Sr10Ba2Fe3Mo5Se30 [No. 2] by ML-r²SCAN+U → m_h 5 m0
Ca3VO4 [No. 189] by ML-DFT (r2SCAN) → m_h 12 m0
NbO(AsO4) [No. 15] by ML-DFT (r2SCAN) → m_h 4 m0
UHBrCl [R3m] by ML-r²SCAN+rVV10 → m_h 23 m0
CaSnF6 [R-3] by ML-DFT (r2SCAN) → m_h 16 m0
C2H7BF4N4O [No. 14] by ML-r²SCAN+rVV10, averaged at 300 K → average effective mass of holes 7 m0
Ca2Cu3O5 [Immm] by ML-DFT (r2SCAN) → m_h 0.9 m0
Zn2InMoO6 [I-4] by ML-r²SCAN+U → m_h 5 m0